# ML estimates for materials that may not exist

Ag2 Ba1 S4 Si1 (space group R32) | ML-evGW0 | predicted electronic band gap: 2.76 eV